Neural-network predictions for known or invented materials (not simulated directly):

* OsO2/InGaP2(001) metal-semiconductor junction: ML-r2SCAN areal energy density of the interface -1.59 J m⁻²
* Nb3Ge/4H-SiC(0001) metal-semiconductor junction: ML-r2SCAN areal energy density of the interface 1.72 J m⁻²
* AuGa on AlGaAs2(110): ML-r2SCAN areal energy density of the interface 0.75 J m⁻²
* Ti3Pt/Ge(001) metal-semiconductor junction: ML-r2SCAN areal energy density of the interface 0.22 J m⁻²
* MoN on InAs(001): ML-r2SCAN areal energy density of the interface -2.18 J m⁻²
* Hf5Sn3/BAs(001) metal-semiconductor junction: ML-r2SCAN areal energy density of the interface 0.45 J m⁻²
* ZrSi2/In2AsP(001) metal-semiconductor junction: ML-r2SCAN areal energy density of the interface -0.19 J m⁻²
* Nb2AlC/ZnS(001) metal-semiconductor junction: ML-r2SCAN areal energy density of the interface -0.03 J m⁻²
* Nb3Pb on SiGe(001): ML-r2SCAN areal energy density of the interface 0.40 J m⁻²
* LaGe on InAlP2(001): ML-r2SCAN areal energy density of the interface -0.63 J m⁻²
* Co2Si/Cd2SeTe(001) metal-semiconductor junction: ML-r2SCAN areal energy density of the interface 1.55 J m⁻²
* BaSi6 on BP(001): ML-r2SCAN areal energy density of the interface 0.00 J m⁻²
* VN/AlGaSb2(110) metal-semiconductor junction: ML-r2SCAN areal energy density of the interface 0.76 J m⁻²
* Hf/GaN(000-1) metal-semiconductor junction: ML-r2SCAN areal energy density of the interface -3.44 J m⁻²
* La3Sn7/SiGe(001) metal-semiconductor junction: ML-r2SCAN areal energy density of the interface 0.35 J m⁻²
* HfRu/ZnTe(001) metal-semiconductor junction: ML-r2SCAN areal energy density of the interface 1.10 J m⁻²
* ScGa2/β-Ga2O3(001) metal-semiconductor junction: ML-r2SCAN areal energy density of the interface -0.63 J m⁻²
* ScNiSi/InP(110) metal-semiconductor junction: ML-r2SCAN areal energy density of the interface 0.23 J m⁻²
* Fe5Si3/CdSe(0001) metal-semiconductor junction: ML-r2SCAN areal energy density of the interface 1.76 J m⁻²
* HfAl3/ZnO(10-10) metal-semiconductor junction: ML-r2SCAN areal energy density of the interface -2.36 J m⁻²
* TiIr on GaP(001): ML-r2SCAN areal energy density of the interface 0.65 J m⁻²
* CuS/Cd2SeTe(001) metal-semiconductor junction: ML-r2SCAN areal energy density of the interface 0.41 J m⁻²
* VSn2/diamond(001) metal-semiconductor junction: ML-r2SCAN areal energy density of the interface 4.12 J m⁻²
* ZrP2/ZnSe(001) metal-semiconductor junction: ML-r2SCAN areal energy density of the interface 0.23 J m⁻²